Machine-learning estimates for possibly hypothetical materials (not simulated directly).

## BaCo2Nb2O8 (I41/acd, no. 142)
ML-HSE06, on the structure from r2SCAN+U results
high-frequency relative permittivity: 3.90

## Ag3PSe3 (R3c, no. 161)
ML-HSE06 hybrid DFT results
high-frequency relative permittivity: 7.65

## RbUO3Br (P-1)
ML-r2SCAN meta-GGA results
high-frequency relative permittivity: 3.39

## ZnMnGe2O6 (C2/c, no. 15)
ML-HSE06 hybrid DFT results
high-frequency relative permittivity: 3.39

## Sc2(SeO3)3 (Pnma, no. 62)
ML-HSE06 hybrid DFT results
high-frequency relative permittivity: 3.27

## CaNb4O9 (I4/m, no. 87)
ML-r2SCAN meta-GGA results
high-frequency relative permittivity: 7.61

## CaCr2O7 (R-3m, no. 166)
ML-r2SCAN meta-GGA results
r2SCAN-calculated ε_inf: 2.97

## Sc2GeO5 (Cmcm, no. 63)
ML-r2SCAN meta-GGA results
high-frequency relative permittivity: 3.81

## Hg2ZrGeN4 (I-42m)
ML-r2SCAN meta-GGA results
r2SCAN-calculated ε_inf: 9.0

## Mg5Ga6CaSe9S6 (P31m)
ML-r2SCAN meta-GGA results
r2SCAN-calculated ε_inf: 5.66

## GaNbO4 (Pnc2)
ML-r2SCAN meta-GGA results
high-frequency relative permittivity: 4.94

## CaAl2Se4S (F-43m, no. 216)
ML-HSE06 hybrid DFT results
high-frequency relative permittivity: 5.59

## BaBe3Si3SnN8 (Pna21)
ML-r2SCAN meta-GGA results
high-frequency relative permittivity: 4.74

## TlNa7Ga8O16 (P1, no. 1)
ML-r2SCAN meta-GGA results
r2SCAN-calculated ε_inf: 3.18

## ZrInBiO5 (P63, no. 173)
ML-r2SCAN meta-GGA results
r2SCAN-calculated ε_inf: 4.82

## SiGe2O6 (P42/mnm, no. 136)
ML-HSE06, on the structure from r2SCANh results
ε_∞ (HSE06): 3.59

## Ag2CuTiO4 (C2/m, no. 12)
ML-HSE06, on the structure from r2SCAN+U results
high-frequency relative permittivity: 5.87

## Zr3Be5Ge2N10 (Pna21)
ML-r2SCAN meta-GGA results
r2SCAN-calculated ε_inf: 6.42

## BaHfSe3S (R3c, no. 161)
ML-r2SCAN meta-GGA results
r2SCAN-calculated ε_inf: 7.95

## ZnCoAlO4 (C2/c, no. 15)
ML-HSE06 hybrid DFT results
high-frequency relative permittivity: 4.11

## CdO(TeO3) (P21/c, no. 14)
ML-HSE06 hybrid DFT results
high-frequency relative permittivity: 3.93

## C8H8F2CoN2S2 (C2/c)
ML-HSE06 hybrid DFT results
high-frequency relative permittivity: 3.02

## LaV3O9 (C2/m, no. 12)
ML-r2SCAN meta-GGA results
r2SCAN-calculated ε_inf: 4.06

## NiFeInO4 (R3m, no. 160)
ML-r2SCAN+U and HSE06 results
high-frequency relative permittivity: 4.61

## SrMn2As2 (I4/mmm)
ML-r2SCAN meta-GGA results
high-frequency relative permittivity: 11.5

## Ga8SbAs7 (Pmma, no. 51)
ML-r2SCAN meta-GGA results
high-frequency relative permittivity: 12.6

## Sr6Li3Mg3Al5P12 (P2/m, no. 10)
ML-r2SCAN and r2SCAN+rVV10 results
high-frequency relative permittivity: 7.32

## La2Ba2O5 (Pnma, no. 62)
ML-HSE06 hybrid DFT results
high-frequency relative permittivity: 3.60

## Sr4W2Cl14O3 (I4, no. 79)
ML-HSE06 hybrid DFT results
high-frequency relative permittivity: 3.21

## NbSn7BiO11 (Pmn21)
ML-HSE06 hybrid DFT results
high-frequency relative permittivity: 5.83

## Lu2HfO4Se (R-3m, no. 166)
ML-HSE06 hybrid DFT results
high-frequency relative permittivity: 4.93

## Sc16Te7SeS16 (P21212)
ML-r2SCAN and r2SCAN+rVV10 results
high-frequency relative permittivity: 8.4